Output of a DFT surrogate for possibly hypothetical materials (not simulated directly):

Task: estimate the ML-r2SCAN meta-GGA result for In2Pt (Pnnm).
Answer: resistivity times mean free path along worst axis 15 ×10⁻¹⁶ Ω m²